Neural-network predictions for real and hypothetical materials (not calculations).

| Compound | Symmetry | Method | Result |
|---|---|---|---|
| CaAs2 | P2_1/m | ML-r2SCAN+rVV10 | bulk modulus B_0 51.2 GPa |
| Ba4As2O(101) (I4/mmm) grown on SrTiO3(110) (Pm-3m) | - | ML-r2SCAN+rVV10 with HSE06 band edges | valence band offset E_v(film) − E_v(substrate) 3.01 eV |